Neural-network predictions for possibly hypothetical materials (not calculations)

Compound, Space group, System, Functional, Remark, Result
intermetallic LaPt₂Co, "R3̄m, #166", -, ML-DFT-r2SCAN, -, predicted band gap 0.00 eV
calcium nickel vanadium oxide Ca₂NiV₂O₉, "P1̄, #2", (001) face, ML-RPBE, -, adsorption energy of H by RPBE -2.27 eV
Nb₂₀Sb₃P₉S₄, "P6₃/mcm, #193", "antimony–niobium anti-site defect pair, charge: 0", ML-DFT-r2SCAN, -, energy to exchange two nearby atoms 3.43 eV
intermetallic Ca₃Pt₇Au₂, "R3̄m, #166", (0001) face, ML-DFT-r2SCAN, -, work function 3.36 eV
AgSi₃N₂H₆S, "P1̄, #2", H-site vacancy (V_{H}), ML-r2SCAN+rVV10 with HSE06 band edges, further charges may be stable, transition level above valence band (0/-1) 2.74 eV
Ru(0001) on Ti5Si3(10−10) (Mn5Si3 structure), -, -, ML-r2SCAN+rVV10, this method failed a lab check, work of separation 5.01 J/m²
2L-LiScCl₄O₁₂, -, -, ML-r2SCAN+rVV10, this method failed a lab check, work of separation 0.292 J/m²
indium hafnium fluoride In₃HfF₇, "P1, #1", -, ML-DFT-HSE06, -, predicted band gap 2.68 eV
a-TeZrBOx (Te:Zr:B = 51:38:11), -, -, ML-r2SCAN with HSE06's shift, a learned potential made the glass; this method failed a lab check, predicted Tauc gap 3.88 eV
magnesium beryllium telluride MgBe₃Te₄, "Pmn2₁, #31", -, ML-DFT-r2SCAN, -, predicted band gap 2.72 eV
TaGe₂(0001) [P6₂22] on a Na₂Se(111) [Fm3̄m] substrate, -, -, ML-r2SCAN+rVV10 with HSE06 band edges, this method failed a lab check, electron barrier 0.59 eV
PdSe₂(001) [Pbca] with a V₈N(100) [P4₂/mnm] overlayer, -, -, ML-r2SCAN+rVV10, this method failed a lab check, work of separation 3.40 J/m²
K₃(B₁₂H₁₂)Br, "R3̄m, #166", -, ML-DFT-r2SCAN, -, hole mass 3.06 m_e
C₄H₁₄N₂O₁₁S₂U, "C2/c, #15", -, ML-DFT-r2SCAN, -, bulk modulus 28.1 GPa
Ir2W3O12, Cmm2, (010) surface, ML-DFT-r2SCAN, -, adsorption energy of NH3 by r2SCAN -2.38 eV
thallium plutonium oxide TlPu₂O₆, "P312, #149", -, ML-r2SCAN+U, -, bulk modulus 96 GPa